# A fitted model's guesses for possibly hypothetical materials (not simulated directly)

ML-r2SCAN meta-GGA run on Sr₈GaSn₂ (P3̄m1) finished: ρλ along the worst axis = 98 ×10⁻¹⁶ Ω m²
ML-r2SCAN meta-GGA run on Ti₂Fe₄Al₃C₃ (C2/c) finished: ρλ along the worst axis = 48.2 ×10⁻¹⁶ Ω m²
ML-r2SCAN meta-GGA run on ordered YMg₀.₅Zn₁.₅Pd₂ (P3m1) finished: ρλ along the worst axis = 17.7 ×10⁻¹⁶ Ω m²
ML-r2SCAN+rVV10 run on Y₆Sn₂SbS₃ (C2/m) finished: ρλ along the worst axis = 40.3 ×10⁻¹⁶ Ω m²
ML-r2SCAN meta-GGA run on ZrCu4B4 (P42/n) finished: ρλ along the worst axis = 26.5 ×10⁻¹⁶ Ω m²
ML-r2SCAN meta-GGA run on Nb₂Ni₉N (P2₁/c) finished: ρλ along the worst axis = 33.8 ×10⁻¹⁶ Ω m²
ML-r2SCAN meta-GGA run on Mg₃Cu₁₂Sb (P4/mmm) finished: ρλ along the worst axis = 12.3 ×10⁻¹⁶ Ω m²
ML-r2SCAN meta-GGA run on Zr₃Ta₄ (R3̄) finished: ρλ along the worst axis = 13.5 ×10⁻¹⁶ Ω m²
ML-r2SCAN meta-GGA run on FeWB₂ (Pmc2₁) finished: ρλ along the worst axis = 16.6 ×10⁻¹⁶ Ω m²
ML-r2SCAN meta-GGA run on Ti₄CTl₂ (I4/mmm) finished: ρλ along the worst axis = 64 ×10⁻¹⁶ Ω m²
ML-r2SCAN meta-GGA run on Cu₆Ge₅ (C2/c) finished: ρλ along the worst axis = 14.6 ×10⁻¹⁶ Ω m²
ML-r2SCAN meta-GGA run on MgRu₂Al₁₀ (Cmcm) finished: ρλ along the worst axis = 44.1 ×10⁻¹⁶ Ω m²
ML-r2SCAN meta-GGA run on Sr2NiAuAl4 (Amm2) finished: ρλ along the worst axis = 23.0 ×10⁻¹⁶ Ω m²
ML-r2SCAN meta-GGA run on RhPtP (Pnma) finished: ρλ along the worst axis = 33.1 ×10⁻¹⁶ Ω m²
ML-r2SCAN meta-GGA run on LaPt₂AuNi (P4/nmm) finished: ρλ along the worst axis = 24.6 ×10⁻¹⁶ Ω m²
ML-r2SCAN meta-GGA run on BaHgAgGe₃ (Fmmm) finished: ρλ along the worst axis = 67 ×10⁻¹⁶ Ω m²